Crystal	Method	Remark	Work of separation [J/m2]
Fe(110)/FeB-structured ZrSi(210)	ML-r²SCAN+rVV10	this method failed a lab check	3.6
Au(111)/Ta-ended 211 MAX-structured Ta2AlC(0001)	ML-r²SCAN+rVV10	this method failed a lab check	4.3
Rh(001)/ilmenite-structured ZnTiO3(10−14)	ML-r²SCAN+rVV10	this method failed a lab check	1.6
Fe(110)/B-type pentoxide-structured Ta2O5(111)	ML-r²SCAN+rVV10	this method failed a lab check	1.6
Pb(111)/orthorhombic perovskite-structured LaInO3(010)	ML-r²SCAN+rVV10	this method failed a lab check	1.6
CoAl(110) on LiTaO3(10−10) (lithium niobate structure)	ML-r²SCAN+rVV10	this method failed a lab check	1.2
Sn(100)/zircon-structured YVO4(100)	ML-r²SCAN+rVV10	this method failed a lab check	0.4
In(101)/rutile-structured RuO2(101)	ML-r²SCAN+rVV10	this method failed a lab check	1.7
RuAl(110) on IrO2(101) (rutile structure)	ML-r²SCAN+rVV10	this method failed a lab check	3.3
Bi(0001)/Zr-ended orthorhombic perovskite-structured SrZrO3(101)	ML-r²SCAN+rVV10	this method failed a lab check	0.4
Ir(111)/C40-structured NbSi2(11−21)	ML-r²SCAN+rVV10	this method failed a lab check	4.9
Mo(110)/SrO-ended cubic perovskite-structured SrTiO3(001)	ML-r²SCAN+rVV10	this method failed a lab check	1.1
Ca(001)/K-ended cubic perovskite-structured KMgF3(001)	ML-r²SCAN+rVV10	this method failed a lab check	0.3
Cu(001)/O-ended delafossite-structured PdCoO2(0001)	ML-r²SCAN+rVV10	this method failed a lab check	3.0
Ba(110)/matlockite-structured LaOCl(001)	ML-r²SCAN+rVV10	this method failed a lab check	0.4
Ce(001) on TiO2(101) (rutile structure)	ML-r²SCAN+rVV10	this method failed a lab check	2.5
AgMg(110) on V-ended VB2(0001) (aluminium diboride structure)	ML-r²SCAN+rVV10	this method failed a lab check	3.2
TiAl(101) on Ta2C(01−11) (anti-CdI2 structure)	ML-r²SCAN+rVV10	this method failed a lab check	3.7
Rh(111)/X2 oxyorthosilicate-structured Y2SiO5(001)	ML-r²SCAN+rVV10	this method failed a lab check	1.2
CuPd(110) on TiN(110) (rock salt structure)	ML-r²SCAN+rVV10	this method failed a lab check	3.2
Au(111)/SrO-ended cubic perovskite-structured SrTiO3(001)	ML-r²SCAN+rVV10	this method failed a lab check	0.8
Li(110)/TiSi2(001) (C54 type)	ML-r²SCAN+rVV10	this method failed a lab check	1.9
Ru(0001)/Mo-ended tungsten carbide-structured MoC(0001)	ML-r²SCAN+rVV10	this method failed a lab check	5.6
Sr(001)/X2 oxyorthosilicate-structured Y2SiO5(001)	ML-r²SCAN+rVV10	this method failed a lab check	1.0
Sn(100)/VSi-ended A15-structured V3Si(001)	ML-r²SCAN+rVV10	this method failed a lab check	2.5
Tl(0001)/C-ended ζ-Fe2N-structured W2C(110)	ML-r²SCAN+rVV10	this method failed a lab check	1.4
Bi(0001)/TiSi-ended Mn5Si3-structured Ti5Si3(0001)	ML-r²SCAN+rVV10	this method failed a lab check	1.3
Sr(111) on N-ended Ti3AlN(111) (antiperovskite structure)	ML-r²SCAN+rVV10	this method failed a lab check	1.9
Fe(110)/spinel-structured MgAl2O4(001)	ML-r²SCAN+rVV10	this method failed a lab check	1.0
Sc(0001)/Ti-ended 211 MAX-structured Ti2AlC(0001)	ML-r²SCAN+rVV10	this method failed a lab check	3.4
Tl(0001)/CrB-structured TaB(111)	ML-r²SCAN+rVV10	this method failed a lab check	1.7
V(110) on Nb2O5(100) (B-type pentoxide structure)	ML-r²SCAN+rVV10	this method failed a lab check	3.9